Machine-learning estimates, not calculations

- Ibam Ti6Ge5(010) on P4/nmm SnO(001): estimated r2SCAN+rVV10 (remark: this method failed a lab check: work of separation) work of separation W_sep 0.9 J m⁻²
- Cu3Au(111) on KBr(110) (rock salt structure): estimated r2SCAN+rVV10 (remark: this method failed a lab check: a work of adhesion's change between two substrates) work of separation W_sep 0.5 J m⁻²
- SrMg2Sb2(10-11) [P-3m1] on top of PbS(111) [Fm-3m]: estimated r2SCAN+rVV10 work of separation W_sep 0.5 J m⁻²
- I-43d Cu15Si4(100) on P63/mmc Zn(0001): estimated r2SCAN+rVV10 work of separation W_sep 2.2 J m⁻²